The following values are all machine-learning estimates of the named functional's results, rather than calculations or measurements. Some random noise has been added.

ML-r2SCAN+rVV10 | Sn(100) bonded to B-ended aluminium diboride-type ScB2(0001) with C at 3.6 atoms per nm² in between (remark: this method has passed no lab check, and failed one on pairs that react) | relaxed adhesion energy (work per area to split the interface, minimized over which surface keeps the impurity) | 1.4 J/m²
For Ta(110) bonded to In2O3(110) (bixbyite structure) with 13.8 atoms of H per square nanometre in between (remark: this method failed a lab check: a work of adhesion's change between two substrates), the relaxed work of adhesion at the ML-r2SCAN+rVV10 level of theory is 1.75 J/m².
We consider a single S atom replacing O next to a single Ni atom replacing Sn in rutile SnO2, for which the ML-HSE06 pair binding strength (energy by which the neutral pair lies below its separate neutral constituents) is 1.2 eV.
The ML-r2SCAN data give the interface segregation energy for one Cr atom in an interstitial position where Ru meets Si(111) (remark: an idealized interface) as -2.30 eV.
For the complex binding energy (sum of the two neutral formation energies minus that of the neutral pair) for one Cu atom in place of a host In atom immediately neighbouring substitutional N on the As site in In0.5Ga0.5As, with In and Ga in alternate (001) planes (the real alloy is mostly random), the ML-HSE06 value is 0.0 eV.
ML-HSE06 neutral-pair binding energy for Al substituting for Si adjacent to one Te atom in place of a host Si atom in Si: 2.03 eV.
In the case of the As_Ga substitutional defect paired with interstitial Mn at nearest-neighbour distance in β-Ga2O3, the binding energy (drop in energy from two distant neutral defects to one neutral pair) from ML-HSE06 is about 1.5 eV.
